Rough figures, taken from calculations and perturbed at random

approximate HSE06 predicts that a nearest-neighbor pair of O at a N site and C replacing a N atom in wurtzite AlN has a transition level above valence band (+2/+1) of 0.17 eV.
approximate HSE06 predicts that the first-neighbour pair formed by Ga occupying one Hf site and the La-on-Zr substitution in HfZrO4 (Pc) (an ordered alloy) (remark: some electrons of Ga_Hf–La_Zr(-4) may be the host's own; the host may rearrange around Ga_Hf–La_Zr(-4)) has a transition level above valence band (-2/-4) of 6.21 eV.
approximate HSE06 gives a Ga_Al substitution beside calcium substituting for aluminum in α-Al2O3 a ε(+2/+1) − E_V of 0.5 eV.
approximate HSE06 gives titanium replacing a hafnium atom beside a scandium atom occupying a hafnium site in polar orthorhombic HfO2 (remark: the host may rearrange around Sc_Hf–Ti_Hf(+1); the host may rearrange around Sc_Hf–Ti_Hf(+2)) a E(+2/+1) − E_VBM of 0.53 eV.
approximate HSE06 predicts that a complex of substitutional S on the N sublattice and a F_i interstitial in wurtzite GaN (remark: the host may rearrange around S_N–F_i(+2)) has a +2/0 level relative to the VBM of 0.36 eV.
approximate HSE06 gives a F_i interstitial beside a selenium atom occupying a silicon site in diamond cubic Si (Fd-3m) a +1/0 level, VBM-referenced of 0.99 eV.
approximate HSE06 predicts that the C_N-V_B complex in cubic BN (remark: C_N–v_B can rearrange into a lower defect) has a transition level above valence band (-1/-2) of 2.76 eV.
approximate HSE06 predicts that the F_O-V_Al complex in rhombohedral perovskite LaAlO3 (remark: the host may rearrange around F_O–v_Al(+1)) has a +1/-2 thermodynamic level (from VBM) of 0.85 eV.
approximate HSE06 predicts that the N_O-Si_Hf pair in HfSiO4 (I41/amd) (remark: N_O–Si_Hf(+4) may not be converged) has a transition level above valence band (+4/+3) of 1.07 eV.
approximate HSE06 gives the first-neighbour pair formed by the C interstitial and the C interstitial in 4H-SiC a thermodynamic +1/0 level above the valence band of 0.88 eV.
approximate HSE06 predicts that N at a site normally held by O next to a single Y atom replacing Ge in quartz-type GeO2 (remark: N_O–Y_Ge can rearrange into a lower defect; the host may rearrange around N_O–Y_Ge(+1)) has a thermodynamic +1/0 level above the valence band of 3.2 eV.
approximate HSE06 predicts that the V_Ca-V_F pair in fluorite CaF2 (remark: the host may rearrange around v_Ca–v_F(+1)) has a +1/0 ionization level above the VBM of 1.25 eV.
approximate HSE06 gives the N_O-Ti_Zr complex in baddeleyite (ZrO2) a E(+3/+2) − E_VBM of 2.28 eV.